Fm-3m HfO$_{2}$(111)/R-3 Zn$_{2}$SiO$_{4}$(21-31)
functional: ML-r2SCAN+rVV10 with HSE06 band edges
valence offset (film less substrate): 0.25 eV

Cmcm KCuO$_{2}$(010)/Fm-3m BaO(100)
functional: ML-r2SCAN+rVV10 with HSE06 band edges
valence offset (film less substrate): -1.38 eV